Estimates for ideal, clean interfaces

We ran ML-predicted r2SCAN+rVV10 on Cmcm NiB(111) on Pm-3m HfRu(111) and found that its interface separation energy is 4.3 J m-2. When La(001) on VN(110) (rock salt structure) is calculated with ML-predicted r2SCAN+rVV10 (remark: this method has passed no lab check, and failed one on pairs that react), the work of interfacial separation per unit area is 3 J m-2. We ran ML-predicted r2SCAN+rVV10 on a film of SrAg₅ (0001) on Rb₂Se (111) (remark: this method failed a lab check: work of separation) and found that its interface separation energy is 0.5 J m-2. We ran ML-predicted r2SCAN+rVV10 on a film of HoTl (110) on BaZnOS (110) (remark: this method failed a lab check: work of separation) and found that its interface separation energy is 2.2 J m-2. When a film of YSF (0001) on Mg₃Sb₂ (101̄1) is calculated with ML-predicted r2SCAN+rVV10, the interface separation energy is 0.8 J m-2. We ran ML-predicted r2SCAN+rVV10 on a film of Ba₂Nb₅O₉ (001) on MgTa₂O₆ (100) (remark: this method failed a lab check: work of separation) and found that its interface separation energy is 1.3 J m-2. When a film of TaRu (101) on NaN₃ (011̄2) is calculated with ML-predicted r2SCAN+rVV10 (remark: this method failed a lab check: work of separation), the interface separation energy is 1 J m-2. When a film of Pd₂Ge (112̄1) on Nb₂O₅ (100) is calculated with ML-predicted r2SCAN+rVV10 (remark: this method failed a lab check: work of separation), the interface separation energy is 1 J m-2. When a film of Ir₃Ge₇ (110) on NbB₂ (101̄1) is calculated with ML-predicted r2SCAN+rVV10, the interface separation energy is 2.4 J m-2. We ran ML-predicted r2SCAN+rVV10 on a film of TaNi₂ (001) on ZnGeAs₂ (110) (remark: this method failed a lab check: work of separation) and found that its interface separation energy is 2.8 J m-2. We ran ML-predicted r2SCAN+rVV10 on a film of YAg (100) on ZrSi₂ (001) and found that its interface separation energy is 2.8 J m-2. We ran ML-predicted r2SCAN+rVV10 on a film of 6H SiC (101̄0) on NiCl₂ (0001) and found that its interface separation energy is 0.3 J m-2. We ran ML-predicted r2SCAN+rVV10 on a film of MgSiAs₂ (001) on rhombohedral CuAlO₂ (011̄2) and found that its interface separation energy is 1 J m-2. We ran ML-predicted r2SCAN+rVV10 on a film of YGe₃ (001) on Ti₂C (111) and found that its interface separation energy is 3.5 J m-2. When a film of Y₂C (101̄4) on ErNiSb (110) is calculated with ML-predicted r2SCAN+rVV10 (remark: this method failed a lab check: work of separation), the interface separation energy is 1.9 J m-2. We ran ML-predicted r2SCAN+rVV10 on a film of Al (111) on TlBiS₂ (0001) (remark: this method failed a lab check: work of separation) and found that its interface separation energy is 0.4 J m-2.